Rough figures, taken from calculations and perturbed at random.

The predicted pair binding energy ((Ti_Al–Zr_Al)[0] from Ti_Al[0] + Zr_Al[0], > 0 is attractive) for Ti on Al's site next to Zr on Al's site in wurtzite AlN (P63mc), using approximate r2SCAN, is about 0.57 eV.
The approximate HSE06 functional places the pair binding energy (Fermi energy at mid-gap, > 0 is attractive) for a pair made of substitutional In on the Sn site and substitutional Nb on the Sn site (In_Sn–Nb_Sn) in tetragonal rutile stannic oxide at 0.54 eV.
This section concerns a pair made of a N monovacancy and the H interstitial (V_N–H_i) in aluminum nitride (remark: the atom fills the vacancy), whose pair binding energy ((V_N–H_i)[2+] from V_N[1+] + H_i[1+], > 0 is attractive) in approximate PBE0 is about 1.15 eV.
Evaluating the pair binding energy (Fermi energy at mid-gap, > 0 is attractive) for In on Si's site next to interstitial O in diamond cubic Si (Fd-3m) with approximate HSE06 gives -0.16 eV.
At the approximate r2SCAN level, the pair binding energy ((Al_Zn–In_Zn)[2+] from Al_Zn[1+] + In_Zn[1+], > 0 is attractive) for a pair made of substitutional Al on the Zn site and substitutional In on the Zn site (Al_Zn–In_Zn) in zinc(II) selenide is -0.5 eV.
The approximate HSE06 result for the pair binding energy ((Al_Si–In_Si)[0] from Al_Si[1-] + In_Si[0] + h⁺, > 0 is attractive) of a pair made of substitutional Al and substitutional In (Al_Si–In_Si) in silicon is about 0.97 eV.
Within approximate PBE0, the pair binding energy ((B_Al–Li_Al)[0] from B_Al[0] + Li_Al[0], > 0 is attractive) for a pair made of substitutional B on the Al site and substitutional Li on the Al site (B_Al–Li_Al) in aluminum nitride comes to about 0.41 eV.
For reference, the approximate HSE06 pair binding energy (Fermi energy at the conduction band edge, > 0 is attractive) for a pair made of substitutional C on the Si site and the O interstitial (C_Si–O_i) in β-silicon nitride (remark: some electrons of C_Si–O_i(-6) may be the host's own; C_Si–O_i(-6) may not be converged; C_Si–O_i can rearrange into a lower defect; C_Si(-4) can rearrange into a lower defect; some electrons of C_Si(-4) may be the host's own; C_Si(-4) may not be converged; the host may rearrange around O_i(-2)) is about -1.59 eV.
[approximate HSE06] The pair binding energy (Fermi level at the host's own trapped hole's level, > 0 is attractive) for a pair made of substitutional Be on the Ga site and substitutional S on the O site (Be_Ga–S_O) in β-gallia (remark: S_O(+4) may not be converged; the host may rearrange around S_O(+4)) is 1.88 eV.
Note on a pair made of substitutional Sn on the Ga site and substitutional Zn on the Ga site (Sn_Ga–Zn_Ga) in beta-gallia (C2/m): pair binding energy ((Sn_Ga–Zn_Ga)[1+] from Sn_Ga[1+] + Zn_Ga[0], > 0 is attractive) with approximate r2SCAN is -0.46 eV.
System: a pair made of substitutional C on the O site and substitutional Cl on the O site (C_O–Cl_O) in α-aluminium oxide (R-3c) (remark: C_O–Cl_O(-1) has rearranged away from the named sites; the host may rearrange around Cl_O(-1)); functional: approximate HSE06; pair binding energy (Fermi energy at the conduction band edge, > 0 is attractive): 1.2 eV.
